Estimated by a model fitted to DFT

Within estimated r2SCAN+rVV10, a film of Fe<sub>4</sub>N(110) on YScO<sub>3</sub>(100) (remark: this method failed a lab check: work of separation) is found to have a work of separation of 2.1 J/m².